Machine-learning estimates, not calculations

Q: What does ML-r²SCAN+rVV10 give for a Fm-3m Au (100)/F-43m AlSb (111)B junction (remark: this method failed a lab check: work of separation)?
A: The separation work is 1.87 J m⁻².

Task: estimate the ML-r²SCAN+rVV10 result for Pt(111) on CeO2(110) (fluorite structure) (remark: this method failed a lab check: a work of adhesion's change between two substrates).
Answer: ideal work of separation (W_sep) 1.27 J m⁻²

Q: What does ML-r²SCAN+rVV10 give for a Cmcm SnSe (010)/Cmcm InI (010) junction?
A: The separation work is 0.4 J m⁻².

Q: What does ML-r²SCAN+rVV10 give for a Pm-3m YbPd (111)/P6222 TaGe2 (10-11) junction?
A: The separation work is 3.09 J m⁻².